Estimated by a model fitted to DFT

tetragonal MnPd(001)/tetragonal Ba2PbO4(001) was studied in estimated r2SCAN+rVV10 (remark: this method failed a lab check: work of separation), where its work of separation equals 1.97 J/m².
Within estimated r2SCAN+rVV10, cubic Cu3NbS4(100)/orthorhombic Bi2GeO5(100) is found to have a work of separation of 0.63 J/m².